ML-DFT-r2SCAN gives La4AlSi (R3m) a rms Fermi velocity of 2.3 ×10⁵ m/s.
ML-DFT-r2SCAN predicts that MnRh2Ga4 (P4/mmm) has a rms Fermi velocity of 5.8 ×10⁵ m/s.
ML-DFT-r2SCAN predicts that La2Fe4GeSb3 (P-4m2) has a rms Fermi velocity of 2.5 ×10⁵ m/s.
ML-DFT-r2SCAN predicts that Y4SiIr3 (I4/mmm) has a rms Fermi velocity of 5.5 ×10⁵ m/s.
ML-DFT-r2SCAN predicts that Mg2Rh3Sn (Cmmm) has a rms Fermi velocity of 7.3 ×10⁵ m/s.
ML-r2SCAN+U gives Ca2AsNiO6 (P21/m) a rms Fermi velocity of 1.6 ×10⁵ m/s.
ML-DFT-r2SCAN predicts that Ag2MnSbS4 (Pmn21) has a rms Fermi velocity of 1.8 ×10⁵ m/s.
ML-DFT-r2SCAN gives MgGa7Au4 (P-1) a rms Fermi velocity of 8 ×10⁵ m/s.